formula; functional; remark; conduction band lineup (second layer measured from the first layer) [eV]
In0.9375Al0.0625As0.125P0.875/AlGaSb (Al fraction 0.25) heterojunction, pseudomorphic on GaSb(001); ML-HSE06 + SOC; this method failed a lab check; 0.65